Estimates, from a fitted model

Columns: ML-estimated bandgap [eV]; ML-estimated shear modulus μ [gigapascals]; ML-estimated static dielectric constant ε(0); ML-estimated formation enthalpy per atom [eV per atom]
SrTa3.4Nb0.6O11 is 4.02 44.7 43.6 -3.18
P0.7Zn0.3 is 1.86 41.0 10.0 -0.35
Hf0.97Fe0.03S2 is 1.98 27.1 24.3 -1.74
I3NiRb is 1.48 7.0 7.3 -0.86
Na2O3Zr is 5.58 56 14.3 -2.88
Lu0.7Yb0.3VO4 is 3.61 56 11.1 -3.16
Na0.96Al0.04LaS3 is 2.60 18.5 14.0 -1.72
Zn0.68Mn0.32ZrN2 is 1.94 98 25.2 -1.26
AgAlSe4Si is 2.90 19.8 8.8 -0.68
Cu1.7In1.85Se1.3 is 0.88 24.3 22.2 -0.27
Ag6.99Na0.01AsS6 is 1.01 12.8 13.5 -0.14
I5PdRb3 is 1.27 4.56 5.8 -1.18
Cd3S2Te is 1.79 16.7 9.6 -0.68
BrMnO2Sb is 2.77 20.3 16.0 -1.52
InTe0.92Se0.08 is 0.54 16.3 26.1 -0.40
BaGd2O14Te5 is 3.73 27.8 16.5 -2.04
NaFeS0.75Se1.25O6 (Pnma, No. 62) is 2.81 27.5 9.1 -1.51
Ag2Cl4Hg is 3.12 5.3 9.4 -0.71
LaO12P4Rb is 7.80 27.6 6.9 -2.79
GaAs0.32P0.68 is 2.09 52 11.5 -0.48
GaNi2S3Si2 is 1.00 38.0 15.1 -0.59
MnS3Ti is 0.85 34.6 25.9 -1.28
NaGa0.2La0.8Si2O6 is 6.89 44.8 9.0 -3.20
GeK3S11Sb2 is 2.27 9.7 9.7 -0.66
K2O4SbTl is 3.13 17.3 10.7 -1.61
CsTi0.42W1.58O6 is 3.37 37.9 25.7 -2.45
La2MnSe1.9S0.1O2 is 1.69 36.4 19.0 -2.69
TlCl0.75Br0.25 is 3.02 9.2 39.7 -1.02
Cs0.3Rb0.7Cl is 8.15 7.9 5.4 -2.26
B2GaInNa6P6 is 1.88 15.8 11.7 -0.41
As2Cl3Pr5S9 is 2.54 23.5 14.6 -1.80
Li0.5Cu1.49Zn1.03Sn0.99Se4 is 1.15 22.5 11.4 -0.58